Estimates for ideal, clean interfaces

| Crystal | Theory | Remark | Ideal work of separation (W_sep) [J/m^2] |
|---|---|---|---|
| Al(111) on top of CrB-structured NbB(010) | surrogate r²SCAN+rVV10 | this method has passed no lab check, and failed one on pairs that react | 3.55 |